Surrogate-model predictions

Within estimated r²SCAN+rVV10, Im-3m Mo(111) on Pna21 CdP2(100) (remark: this method failed a lab check: work of separation) is found to have an interfacial work of separation of 2.34 J/m2.

Within estimated r²SCAN+rVV10, Pd₃Sn(111) covered by Li(110) is found to have an interfacial work of separation of 2.22 J/m2.